ML estimates for possibly hypothetical materials.

crystal & space group & theory & I_IR of the strongest band [km/mol] \\
\hline
Mn2TlInOF11 & P-4 & ML-r2SCAN+U and HSE06 & 1106 \\
CaVO3Cl & Pnma & ML-r2SCAN & 1404 \\
La2MnTiO6 & P21/c & ML-r2SCAN+U and HSE06 & 1367 \\
SrAlCd2P3 & I-4m2 & ML-r2SCAN+rVV10 and r2SCAN & 1178 \\
Hg2CdS2(SeS4) & P-1 & ML-r2SCAN & 357 \\
MgSc3Bi7S16 & R3m & ML-r2SCAN+rVV10 and r2SCAN & 4103 \\
Ca2MnIr2O6 & Pbam & ML-r2SCAN & 1488 \\
RaSc2O4 & Cmcm & ML-r2SCAN & 2088 \\
Gd(SH)S & P21/c & ML-r2SCAN+rVV10 and HSE06 & 301 \\
SrMgGe2Se6 & C2/c & ML-r2SCAN & 380 \\
VS3O9 & P21 & ML-r2SCAN+U and HSE06 & 1644 \\
PbSe3 & P-421m & ML-r2SCAN+rVV10 and r2SCAN & 267 \\